Q: What does ML-DFT (r2SCAN) give for amorphous Ti32Zr45N23 (remark: a learned potential made the glass)?
A: The volumetric mass density is 5.81 g/cc.

Q: What does ML-r²SCAN+rVV10 give for amorphous 84.4HfO2–15.6Al2O3 (mol%) (remark: a learned potential made the glass)?
A: The volumetric mass density is 8.20 g/cc.

Task: estimate the ML-r²SCAN+rVV10 result for amorphous 49.2Al2O3–46.2TiO2–4.6Nb2O5 (mol%) (remark: a learned potential made the glass).
Answer: volumetric mass density 3.58 g/cc

Q: What does ML-r²SCAN+rVV10 give for amorphous Zr59Al41 oxynitride with 33% N (remark: a learned potential made the glass)?
A: The volumetric mass density is 4.74 g/cc.

Q: What does ML-r²SCAN+rVV10 give for amorphous Si38Ge21S41 (remark: a learned potential made the glass)?
A: The volumetric mass density is 2.74 g/cc.

Q: What does ML-r²SCAN+rVV10 give for amorphous Y77Ta16Nb7 oxide (remark: a learned potential made the glass)?
A: The volumetric mass density is 5.80 g/cc.

Task: estimate the ML-DFT (r2SCAN) result for amorphous Ni38B54Si8 (remark: a learned potential made the glass).
Answer: volumetric mass density 6.14 g/cc

Q: What does ML-r²SCAN+rVV10 give for amorphous Al45B31Zr24 oxide (remark: a learned potential made the glass)?
A: The volumetric mass density is 3.53 g/cc.

Q: What does ML-r²SCAN+rVV10 give for amorphous 36.1Al2O3–36.7CaO–27.2SiO2 (mol%) (remark: a learned potential made the glass)?
A: The volumetric mass density is 2.86 g/cc.

Q: What does ML-DFT (r2SCAN) give for amorphous B78Si18Al4 (remark: a learned potential made the glass)?
A: The volumetric mass density is 4.37 g/cc.

Task: estimate the ML-r²SCAN+rVV10 result for amorphous 35.1Bi2O3–64.9TiO2 (mol%) (remark: a learned potential made the glass).
Answer: volumetric mass density 6.84 g/cc

Q: What does ML-DFT (r2SCAN) give for amorphous Zr31P25Ta31Cu13 (remark: a learned potential made the glass)?
A: The volumetric mass density is 9.53 g/cc.